Approximate values: calculated results with some random noise added.

Here the E_bind (neutral pair from neutral constituents, positive = bound) for Li on Ga's site next to interstitial H in wurtzite GaN (P63mc) is given by approximate HSE06 hybrid DFT as 4.50 eV.
Density functional theory with approximate HSE06 hybrid DFT puts the E_bind (neutral pair from neutral constituents, positive = bound) for a Si–Si defect pair (Si_Al–Si_Al) in rhombohedral lanthanum aluminum oxide at about 0.08 eV.
The approximate HSE06 hybrid DFT result for the E_bind (neutral pair from neutral constituents, positive = bound) of S on P's site next to Zn on In's site in zinc-blende InP (F-43m) is about 2.2 eV.
The E_bind (neutral pair from neutral constituents, positive = bound) for a vacancy–vacancy defect pair (Vac_Ga–Vac_P) in GaP (gallium(III) phosphide) (remark: v_Ga can rearrange into a lower defect; v_P can rearrange into a lower defect), according to approximate HSE06 hybrid DFT, is about 2.90 eV.
Evaluating the E_bind (neutral pair from neutral constituents, positive = bound) for a Mg–vacancy defect pair (Mg_Ti–Vac_O) in anatase titania (I4₁/amd, tetragonal) with approximate HSE06 hybrid DFT gives about 5.62 eV.
This section concerns an Y–F defect pair (Y_Ca–Fᵢ) in alpha-calcium difluoride, whose E_bind (neutral pair from neutral constituents, positive = bound) in approximate HSE06 hybrid DFT is about 7.7 eV.
